ML-r2SCAN meta-GGA gives a N4Sc3Zr2(100) slab [No. 12] a specific surface energy of 2.07 J/m2. ML-r2SCAN on a learned potential's paths predicts that H migration by the vacancy mechanism in C8H4Cu3N7 [C2/c] (charge: 2, path: the easiest) has a migration energy ΔEm of 0.82 eV.